Crystal; Space group; System; Method; Result
Sn₂ZrF₈; C2/m; -; ML-r2SCAN+rVV10; estimated derivative of the smallest direct gap with respect to ln V 2.63 eV
Ni₃CuIn₃Ho; Pm; -; ML-r2SCAN; daylight transmittance of a 10 nm film 27.5 %
In₃Cs₄Si₈O₂₀F₅; Pmn2₁; at 300 K; ML-r2SCAN; phonon frequency below which 90% of the heat is carried 373 1/cm
AuPO₄; C2/c; -; ML-r2SCAN; largest phonon frequency in the Brillouin zone 1117 1/cm